Surrogate-model predictions

With surrogate r²SCAN+rVV10, we obtain for Pm-3m TmMg(100) deposited on C2/m Sc2Si2O7(110) (remark: this method failed a lab check: work of separation) a separation work of 1.59 J/m^2.

Calculations on P-3m1 La2O2S(01-11) deposited on R-3m NaYS2(10-14) with surrogate r²SCAN+rVV10 yield a separation work of 1.18 J/m^2.

With surrogate r²SCAN+rVV10, we obtain for Fm-3m ErSb(100) deposited on P4/nmm AcOCl(001) (remark: this method failed a lab check: work of separation) a separation work of 0.83 J/m^2.

With surrogate r²SCAN+rVV10, we obtain for P4_2/mnm TaO2(110) deposited on Cmcm VB(010) a separation work of 3.61 J/m^2.

With surrogate r²SCAN+rVV10, we obtain for P4mm PbTiO3(100) deposited on C2/c BiO2(11-1) a separation work of 0.85 J/m^2.

With surrogate r²SCAN+rVV10, we obtain for P63/mcm Zr5Al3C(0001) on P63/mmc Cr2AlC(0001) a separation work of 4.37 J/m^2.

Calculations on I4/mcm Ir3Si(110) deposited on Im-3m V(110) with surrogate r²SCAN+rVV10 yield a separation work of 6.63 J/m^2.

Calculations on Pm-3m TbMg(100) on P-3m1 NiTe2(0001) with surrogate r²SCAN+rVV10 yield a separation work of 2.71 J/m^2.